Estimated by a model fitted to DFT

Compound & Method & Remark & W$_{sep}$ [J m⁻²] \\
\hline
Nb$_3$Te$_4$(10$\bar{1}$0) grown on NaI(110) & surrogate r2SCAN+rVV10 & this method failed a lab check: work of separation & 0.48 \\
Pd$_2$B(010) grown on Sr$_3$As$_4$(010) & surrogate r2SCAN+rVV10 & this method failed a lab check: work of separation & 1.42 \\
C2/m TaAs2(20-1) on R-3m NaHF2(01-12) & surrogate r2SCAN+rVV10 & this method failed a lab check: work of separation & 0.38 \\
TiSi$_2$(010) (Cmcm) grown on IrGe(001) & surrogate r2SCAN+rVV10 & - & 3.06 \\